# Predictions of a model fitted to DFT for possibly hypothetical materials

When a Ge_As center in orthorhombic ordered InAs0.75P0.25 (#25) (in the growth limit that most favours this defect) is calculated with ML-r2SCAN+rVV10 with HSE06 band edges (remark: further charges may be stable), the defect formation energy at the valence band maximum (q = -1) is 1.07 eV.
We ran ML-r2SCAN+rVV10 with HSE06 band edges on an As_S center in trigonal PtSeS (#164) (in the growth limit that most favours this defect) (remark: further charges may be stable) and found that its defect formation energy at the valence band maximum (q = -1) is 1.13 eV.
We ran ML-r2SCAN+rVV10 with HSE06 band edges on S on Bi's site in Bi2S3 (C2/m) (in the growth that favours it most) (remark: further charges may be stable) and found that its defect formation energy at the valence band maximum (q = -1) is 2.13 eV.
We ran ML-r2SCAN with HSE06 band edges on N vacancy in Si3N4 (P31c) (in the growth that favours it most) (remark: further charges may be stable) and found that its defect formation energy at the valence band maximum (q = -1) is 7.07 eV.
We ran ML-r2SCAN+rVV10 with HSE06 band edges on a Sn_Sb center in cubic GaSb (#216) (in the growth limit that most favours this defect) (remark: further charges may be stable) and found that its defect formation energy at the valence band maximum (q = -1) is 0.49 eV.
When a Sr_In center in hexagonal InAs (#186) (in the growth limit that most favours this defect) is calculated with ML-r2SCAN+rVV10 with HSE06 band edges (remark: further charges may be stable), the defect formation energy at the valence band maximum (q = -1) is 2.24 eV.
We ran ML-r2SCAN with HSE06 band edges on a Tb_Sr center in monoclinic SrTbF5 (#15) (in the growth limit that most favours this defect) (remark: further charges may be stable) and found that its defect formation energy at the valence band maximum (q = -1) is 10.02 eV.
We ran ML-r2SCAN with HSE06 band edges on a Sb_i center in tetragonal ordered Ga0.5Al0.5Sb (#122) (in the growth limit that most favours this defect) (remark: further charges may be stable) and found that its defect formation energy at the valence band maximum (q = -1) is 4.14 eV.
We ran ML-r2SCAN with HSE06 band edges on a B_O center in hexagonal CuBiO2 (#194) (in the growth limit that most favours this defect) (remark: further charges may be stable) and found that its defect formation energy at the valence band maximum (q = -1) is 7.30 eV.
When a H_i center in tetragonal ordered In0.5Ga0.5Sb (#122) (in the growth limit that most favours this defect) is calculated with ML-r2SCAN with HSE06 band edges (remark: further charges may be stable), the defect formation energy at the valence band maximum (q = -1) is 2.42 eV.
We ran ML-r2SCAN+rVV10 with HSE06 band edges on Cd vacancy in CdZnS2 (Cm) (in the growth that favours it most) (remark: further charges may be stable) and found that its defect formation energy at the valence band maximum (q = -1) is 3.07 eV.
We ran ML-r2SCAN with HSE06 band edges on a V_As center in tetragonal BeZnSi2As4 (#82) (in the growth limit that most favours this defect) (remark: further charges may be stable) and found that its defect formation energy at the valence band maximum (q = -1) is 3.31 eV.
When a Sn_In center in monoclinic LaInGeS4 (#4) (in the growth limit that most favours this defect) is calculated with ML-r2SCAN+rVV10 with HSE06 band edges (remark: further charges may be stable), the defect formation energy at the valence band maximum (q = -1) is 2.11 eV.
When a V_Hg center in rhombohedral AgHg3Ti3NbO12 (#146) (in the growth limit that most favours this defect) is calculated with ML-r2SCAN with HSE06 band edges (remark: further charges may be stable), the defect formation energy at the valence band maximum (q = -1) is 3.30 eV.
We ran ML-r2SCAN with HSE06 band edges on a W_Nb center in orthorhombic AlNbO3 (#31) (in the growth limit that most favours this defect) (remark: further charges may be stable) and found that its defect formation energy at the valence band maximum (q = -1) is 3.29 eV.
When Al on Zn's site in Zn4Te3Se (Pmn21) (in the growth that favours it most) is calculated with ML-r2SCAN+rVV10 with HSE06 band edges (remark: further charges may be stable), the defect formation energy at the valence band maximum (q = -1) is 3.55 eV.
We ran ML-r2SCAN+rVV10 with HSE06 band edges on a V_Sr center in tetragonal Sr4Sb2O (#139) (in the growth limit that most favours this defect) (remark: further charges may be stable) and found that its defect formation energy at the valence band maximum (q = -1) is 2.08 eV.
When a Pm_Ba center in monoclinic BaTe4O9 (#15) (in the growth limit that most favours this defect) is calculated with ML-r2SCAN with HSE06 band edges (remark: further charges may be stable), the defect formation energy at the valence band maximum (q = -1) is 4.76 eV.
When a Be_i center in orthorhombic Zn2BeTe3 (#36) (in the growth limit that most favours this defect) is calculated with ML-r2SCAN+rVV10 with HSE06 band edges (remark: further charges may be stable), the defect formation energy at the valence band maximum (q = -1) is 5.12 eV.
We ran ML-r2SCAN with HSE06 band edges on a Mn_Al center in cubic ordered Ga0.875Al0.125As (#216) (in the growth limit that most favours this defect) (remark: further charges may be stable) and found that its defect formation energy at the valence band maximum (q = -1) is 1.14 eV.
We ran ML-r2SCAN with HSE06 band edges on a F_O center in orthorhombic LiAuO (#62) (in the growth limit that most favours this defect) (remark: further charges may be stable) and found that its defect formation energy at the valence band maximum (q = -1) is 3.38 eV.
We ran ML-r2SCAN+rVV10 with HSE06 band edges on a Sb_Sn center in trigonal SrSn2Te3 (#164) (in the growth limit that most favours this defect) (remark: further charges may be stable) and found that its defect formation energy at the valence band maximum (q = -1) is 1.32 eV.
We ran ML-r2SCAN with HSE06 band edges on a V_Ag center in tetragonal AgAlS2 (#122) (in the growth limit that most favours this defect) (remark: further charges may be stable) and found that its defect formation energy at the valence band maximum (q = -1) is 1.47 eV.